# ML estimates for possibly hypothetical materials (not simulated directly)

ML-r²SCAN with HSE06 band edges run on RbSn2(PO4)3 [R-3], Cl on O's site (remark: further charges may be stable) finished: donor level (0/+1) above E_v = 4.57 eV
ML-r²SCAN+rVV10 run on amorphous 45.2ZnO–13Al2O3–21.5CaO–20.3SnO2 (mol%) (remark: a learned potential made the glass) finished: modulus of elasticity = 103 GPa
ML-r²SCAN with HSE06 band edges run on PtCoO2/diamond (111) Schottky junction (remark: this method failed a lab check) finished: n-type SBH = 3.80 eV
ML-LDA run on ZnAuRb(0001) [P-3m1, #164] finished: workfunction = 1.80 eV
ML-r²SCAN with HSE06 band edges run on alpha-hafnium tungstate, N incorporated on the O sublattice (remark: further charges may be stable) finished: acceptor level (-1/0) above E_v = 2.09 eV
ML-r²SCAN+U run on Co3ZnF8 [C222, #21] finished: predicted band gap = 3.88 eV
ML-r²SCAN run on PbP2Se4 [I422, #97] finished: formation enthalpy = -0.26 eV atom⁻¹
ML-r²SCAN+rVV10 with HSE06 band edges run on cubic sodium (110)/orthorhombic tungsten trioxide (100) interface (remark: this method failed a lab check) finished: n-type SBH = -0.20 eV
ML-r²SCAN run on HfZn2Rb2S5 [Cmcm, #63], Hf/Rb site exchange, charge: 0 finished: defect formation energy E_form of a closely spaced antisite pair = 3.34 eV
ML-r²SCAN with HSE06's shift run on amorphous 81.7SnO2–18.3Nb2O5 (mol%) (remark: a learned potential made the glass; this method failed a lab check) finished: predicted Tauc gap energy E_T = 3.44 eV
ML-r²SCAN+U+rVV10 run on Rb4MnBr7 [C2/m] finished: hole effective mass = 5.3 m_e
ML-r²SCAN+rVV10 run on cubic germanium (100) covered by tetragonal diplatinum silicide (101), fit 2 (remark: this method failed a lab check) finished: work of separation per unit area = 2.16 J/m^2
ML-r²SCAN with HSE06's shift run on a-Ge25Ga4Te59Se12 (remark: a learned potential made the glass; this method failed a lab check) finished: predicted Tauc gap energy E_T = 0.66 eV
ML-r²SCAN run on amorphous Zr80Ni20 (remark: a learned potential made the glass; the modulus is about 15% above a fully relaxed glass's) finished: modulus of elasticity = 68 GPa
ML-HSE06+SOC run on interface of Cd0.6875Zn0.3125Se with Al0.8125In0.1875As, (001) orientation, at the in-plane lattice constant of InP (remark: this method failed a lab check) finished: E_v(Zn0.3125Cd0.6875Se) - E_v(In0.1875Al0.8125As) = -0.53 eV
ML-r²SCAN+rVV10 run on InTe2 [P-3m1, #164] (remark: without LO-TO splitting) finished: highest Γ-point phonon frequency = 157 cm-1
ML-r²SCAN run on W2TiO8 [P-3m1, #164] finished: high-frequency dielectric constant = 4.23
ML-HSE06+SOC run on interface of In0.3125Ga0.6875As0.3125Sb0.6875 with aluminum antimonide, (001) orientation, at the in-plane lattice constant of In0.375Al0.625Sb (remark: this method failed a lab check) finished: E_c(AlSb) - E_c(In0.3125Ga0.6875As0.3125Sb0.6875) = 0.99 eV
ML-r²SCAN+rVV10 run on ordered Ba0.5Ca0.5S(11-20) [R-3m, #166] finished: ionisation energy = 4.43 eV
ML-r²SCAN run on ordered In4Si4.375Ge0.625S [I4/m, #87] finished: shear elastic modulus = 33.2 GPa
ML-r²SCAN+rVV10 with HSE06 band edges run on Fm-3m HoAs(100) on P-3m1 PtS2(0001) (remark: this method failed a lab check; 4f levels left out) finished: n-type SBH = 0.29 eV
ML-r²SCAN+rVV10 run on ordered ZnTe0.875S0.125 [F-43m, #216] finished: isotopically pure average lattice thermal conductivity at 300 K (r2SCAN, BTE) = 10.8 W m-1 K-1
ML-r²SCAN run on Yb3Ge5/β-Ga2O3 (100) Schottky junction finished: specific interface energy γ_i = -2.57 J/m^2
ML-HSE run on amorphous Si56Al44 oxynitride with 23% N (remark: a learned potential made the glass) finished: predicted bandgap energy with band tails included = 4.65 eV
ML-r²SCAN run on Y2NaSe3 [P-62m, #189] finished: shear elastic modulus = 31.9 GPa
ML-r²SCAN run on Ta2Sb(100) [P4/nmm, #129] finished: workfunction = 4.10 eV
ML-r²SCAN run on Ca3TiO5 [P-1] finished: bulk elastic modulus = 113 GPa
ML-r²SCAN run on amorphous alumina with a crystalline W3AlN4 metal gate, with 4.5 O/nm² at the interface (remark: a learned potential made the glass; this method failed a lab check) finished: WF_eff = 4.66 eV
an ML model of a learned potential run on amorphous Ga12Se34Te54 finished: volumetric mass density = 5.22 g/cc
ML-r²SCAN+rVV10 with HSE06 band edges run on rhombohedral potassium lutetium sulfide (10-14)/cubic potassium magnesium hydride (110) finished: E_v(KLuS2) - E_v(KMgH3) = 0.75 eV
ML-r²SCAN run on Pt-doped Rh at 650 K finished: ΔG_seg at grain boundaries = -0.22 eV
ML-r²SCAN+rVV10 with HSE06 band edges run on indium (101)/magnesium tungstate (010) stack finished: n-type SBH = 0.68 eV